Estimated by a model fitted to DFT

We ran ML-estimated HSE on a complex of a Na interstitial and a Fe interstitial in Si (remark: shallow levels aren't counted) and found that its (+2/+1) CTL below the CBM is 0.81 eV.
When a complex of a H interstitial and Be replacing Al in α-Al2O3 (R-3c) is calculated with ML-estimated HSE (remark: shallow levels aren't counted), the (+2/+1) CTL below the CBM is 7.59 eV.
We ran surrogate HSE on a complex of a Na interstitial and Ti replacing Si in 4H-SiC (P63mc) (remark: shallow levels aren't counted) and found that its (+1/0) CTL below the CBM is 0.7 eV.
We ran ML-predicted HSE on a complex of Y replacing Ge and Cu replacing Ge in hexagonal GeO2 (remark: shallow levels aren't counted) and found that its (−1/−2) CTL below the CBM is 2.52 eV.
When a complex of Mg replacing Al and Fe replacing Al in AlN is calculated with estimated HSE (remark: shallow levels aren't counted), the (+1/0) CTL below the CBM is 5.43 eV.
When Si on B's site next to interstitial C in h-BN (P63/mmc) is calculated with ML-HSE (remark: shallow levels aren't counted), the (+2/+1) CTL below the CBM is 5.14 eV.
We ran ML-predicted HSE on a complex of Nb replacing Si and Na replacing Si in zinc blende SiGe (ordered alloy structure) (remark: shallow levels aren't counted) and found that its (+1/0) CTL below the CBM is 1.05 eV.
When Ca on Ti's site next to Na on Sr's site in tetragonal SrTiO3 (I4/mcm) is calculated with estimated HSE (remark: shallow levels aren't counted), the (−1/−3) CTL below the CBM is 2.39 eV.